Al4La (Imma, #74) by ML-r²SCAN => hyperbolic window width 0.000 eV
As2Ba6I3Rh (C2/m, #12) by ML-r²SCAN+rVV10 shifted to the HSE06 gap => lowest photon energy with direct absorption coefficient α_dir ≥ 10 μm⁻¹ 2.17 eV
Al8Hf (I4/mmm, #139) by ML-r²SCAN => unscreened plasma energy (minimum over polarisation directions) 5.37 eV
C12H16Br4CuN2 (P-1, #2) by ML-r²SCAN+rVV10 => maximum local moment m_max 0.57 Bohr magnetons
amorphous (TeO2)0.65(ZrO2)0.35 by ML-r²SCAN+rVV10 (remark: a learned potential made the glass) => average cation CN 4.78
AsInOSe2 (C2/m, #12) by ML-r²SCAN => Debye temperature from the first moment of the phonon density of states 366 K
N4NbNi15 (P4/mmm, #123) by ML-r²SCAN => DOS spin polarization at EF -32 %
CsSc8Te10 (R-3m, #166) by ML-r²SCAN => density 5.09 g/cm3
Mg2Pt4ThY (P-6m2, #187) by ML-r²SCAN => ρλ product along the least favorable axis 23.6 ×10⁻¹⁶ Ω m²
SrPd4In2Ni (R-3m) by ML-r²SCAN => universal anisotropy index A^U 2.72
AgAs2La (Pbcm, #57) by ML-r²SCAN => imaginary dielectric function ε2 (interband only) at 1.25 eV 11.8
V2PO6 (P42nm) by ML-r²SCAN+U => hydrostatic bulk modulus 214 GPa